{"compound": "film of amorphous La0.7Al0.3O1.5 on Si", "method": "ML-r²SCAN with hybrid band edges", "remark": "a learned potential made the glass; this method failed a lab check", "electron barrier [eV]": 2.0}
{"compound": "amorphous Sc0.9Nb0.1O1.6 on Si", "method": "ML-r²SCAN with hybrid band edges", "remark": "a learned potential made the glass; this method failed a lab check", "electron barrier [eV]": 1.2}
{"compound": "film of amorphous MgO0.73P0.18 on 4H-SiC", "method": "ML-r²SCAN with hybrid band edges", "remark": "a learned potential made the glass; this method failed a lab check", "electron barrier [eV]": -0.6}
{"compound": "film of amorphous Ge0.9Nb0.1O2.05 on 4H-SiC", "method": "ML-r²SCAN with hybrid band edges", "remark": "a learned potential made the glass; this method failed a lab check", "electron barrier [eV]": 0.3}
{"compound": "amorphous Zr0.9Al0.1O1.95 on monolayer WS2", "method": "ML-r²SCAN with hybrid band edges", "remark": "a learned potential made the glass; this method failed a lab check", "electron barrier [eV]": 1.5}
{"compound": "film of amorphous La0.8Ti0.2O1.6 on ML MoS2", "method": "ML-r²SCAN with hybrid band edges", "remark": "a learned potential made the glass; this method failed a lab check", "electron barrier [eV]": 3.6}
{"compound": "film of amorphous Si0.6Zr0.4O0.97N0.42 on AlGaAs2", "method": "ML-r²SCAN with hybrid band edges", "remark": "a learned potential made the glass; this method failed a lab check", "electron barrier [eV]": 1.1}
{"compound": "amorphous La0.8Y0.2O1.5 on GaN", "method": "ML-r²SCAN with hybrid band edges", "remark": "a learned potential made the glass; this method failed a lab check", "electron barrier [eV]": 1.7}
{"compound": "film of amorphous PO1.29N0.14 on InGaAs2", "method": "ML-r²SCAN with hybrid band edges", "remark": "a learned potential made the glass; this method failed a lab check", "electron barrier [eV]": 4.8}
{"compound": "amorphous Sn0.8B0.2O1.38N0.35 on GaN", "method": "ML-r²SCAN with hybrid band edges", "remark": "a learned potential made the glass; this method failed a lab check", "electron barrier [eV]": -0.3}
{"compound": "film of amorphous Al0.7Sc0.3O1.5 on Si", "method": "ML-r²SCAN with hybrid band edges, after melting in r²SCAN", "remark": "this method failed a lab check", "electron barrier [eV]": 1.7}
{"compound": "film of amorphous Be0.9Fe0.1O1.05 on 4H-SiC", "method": "ML-r²SCAN with hybrid band edges", "remark": "a learned potential made the glass; this method failed a lab check", "electron barrier [eV]": 1.3}
{"compound": "film of amorphous Al0.5Sn0.5O1.5Dy0.17 on Si", "method": "ML-r²SCAN with hybrid band edges, after melting in r²SCAN", "remark": "this method failed a lab check; 4f levels left out", "electron barrier [eV]": 0.1}
{"compound": "film of amorphous Nb0.6Zr0.4O2.3 on GaN", "method": "ML-r²SCAN with hybrid band edges", "remark": "a learned potential made the glass; this method failed a lab check", "electron barrier [eV]": 0.9}
{"compound": "film of amorphous Ga0.7Si0.3O0.37N0.86 on GaN", "method": "ML-r²SCAN with hybrid band edges", "remark": "a learned potential made the glass; this method failed a lab check", "electron barrier [eV]": 0.7}
{"compound": "film of amorphous Ti2Lu2O7 on ML WSe2", "method": "ML-r²SCAN with hybrid band edges", "remark": "a learned potential made the glass; this method failed a lab check", "electron barrier [eV]": 1.0}
{"compound": "film of amorphous Zr0.9Nb0.1O1.49N0.37 on GaN", "method": "ML-r²SCAN with hybrid band edges", "remark": "a learned potential made the glass; this method failed a lab check", "electron barrier [eV]": 0.6}
{"compound": "film of amorphous Be2Al2O5 on 4H-SiC", "method": "ML-r²SCAN with hybrid band edges", "remark": "a learned potential made the glass; this method failed a lab check", "electron barrier [eV]": 1.5}
{"compound": "amorphous Ta0.9Y0.1O2.4 on InSb", "method": "ML-r²SCAN with hybrid band edges", "remark": "a learned potential made the glass; this method failed a lab check", "electron barrier [eV]": 2.4}
{"compound": "film of amorphous Hf0.8Be0.2O1.8 on GaN", "method": "ML-r²SCAN with hybrid band edges", "remark": "a learned potential made the glass; this method failed a lab check", "electron barrier [eV]": 2.0}
{"compound": "film of amorphous Y0.8Ca0.2O1.4 on ML MoSe2", "method": "ML-r²SCAN with hybrid band edges", "remark": "a learned potential made the glass; this method failed a lab check", "electron barrier [eV]": 3.0}
{"compound": "film of amorphous P0.7Si0.3O1.65 on Ge", "method": "ML-r²SCAN with hybrid band edges", "remark": "a learned potential made the glass; this method failed a lab check", "electron barrier [eV]": 4.7}
{"compound": "film of amorphous TiO2 on Si3Ge", "method": "ML-r²SCAN with hybrid band edges", "remark": "a learned potential made the glass; this method failed a lab check", "electron barrier [eV]": 0.3}
{"compound": "film of amorphous Fe0.8Ti0.2O1.37N0.15 on ML WSe2", "method": "ML-r²SCAN with hybrid band edges", "remark": "a learned potential made the glass; this method failed a lab check", "electron barrier [eV]": 0.2}
{"compound": "film of amorphous SmO0.91N0.39 on SiGe3", "method": "ML-r²SCAN with hybrid band edges", "remark": "a learned potential made the glass; this method failed a lab check; 4f levels left out", "electron barrier [eV]": 1.3}
{"compound": "amorphous Sc0.7Zr0.3O1N0.43 on GaN", "method": "ML-r²SCAN with hybrid band edges", "remark": "a learned potential made the glass; this method failed a lab check", "electron barrier [eV]": 1.0}
{"compound": "film of amorphous La0.5Ba0.5O0.76N0.33 on GaN", "method": "ML-r²SCAN with hybrid band edges", "remark": "a learned potential made the glass; this method failed a lab check", "electron barrier [eV]": 0.1}
{"compound": "film of amorphous P0.8Nb0.2O2.5 on GaN", "method": "ML-r²SCAN with hybrid band edges", "remark": "a learned potential made the glass; this method failed a lab check", "electron barrier [eV]": 2.7}
{"compound": "film of amorphous Ta0.7Ho0.3O2.2 on 4H-SiC", "method": "ML-r²SCAN with hybrid band edges", "remark": "a learned potential made the glass; this method failed a lab check; 4f levels left out", "electron barrier [eV]": 0.3}
{"compound": "film of amorphous Be0.9Si0.1O1.1 on GaN", "method": "ML-r²SCAN with hybrid band edges", "remark": "a learned potential made the glass; this method failed a lab check", "electron barrier [eV]": 3.3}
{"compound": "film of amorphous Hf0.6Zr0.4O2 on ML MoSe2", "method": "ML-r²SCAN with hybrid band edges", "remark": "a learned potential made the glass; this method failed a lab check", "electron barrier [eV]": 1.7}
{"compound": "amorphous LuNbO4 on InGaP2", "method": "ML-r²SCAN with hybrid band edges", "remark": "a learned potential made the glass; this method failed a lab check", "electron barrier [eV]": 1.1}